Learned estimates of DFT results.

[ML-DFT (r2SCAN)] ScB2/BP(110): interface energy = 1.90 J/m²
[ML-DFT (r2SCAN)] MgRh on GaN(000-1): interface energy = 1.50 J/m²
[ML-DFT (r2SCAN)] ScGa3/BP(110): interface energy = 1.15 J/m²
[ML-DFT (r2SCAN)] HfNi2Ga/CdSe(0001): interface energy = -0.10 J/m²
[ML-DFT (r2SCAN)] TiNi3/Cd2SeTe(001): interface energy = 1.13 J/m²
[ML-DFT (r2SCAN)] Ni2In3 on Ga2AsSb(110): interface energy = 0.74 J/m²
[ML-DFT (r2SCAN)] ZrIr3 on Si(111), with segregated C: interface energy = 0.10 J/m²
[ML-DFT (r2SCAN)] Dy/β-Ga2O3(100): interface energy = -6.87 J/m²
[ML-DFT (r2SCAN)] Hf2Ga3/Ge(110): interface energy = 0.79 J/m²
[ML-DFT (r2SCAN)] Ni2In3 on AlGaSb2(001): interface energy = 0.75 J/m²
[ML-DFT (r2SCAN)] RhBi/AlGaAs2(001): interface energy = 0.65 J/m²
[ML-DFT (r2SCAN)] YB12/H-terminated diamond(110): interface energy = 1.59 J/m²
[ML-DFT (r2SCAN)] WB2 on Si(001), with segregated N: interface energy = 1.39 J/m²
[ML-DFT (r2SCAN)] YNi/6H-SiC(000-1): interface energy = 1.02 J/m²
[ML-DFT (r2SCAN)] YIr/diamond(111): interface energy = 2.74 J/m²
[ML-DFT (r2SCAN)] VPt2/SiGe(110): interface energy = -0.19 J/m²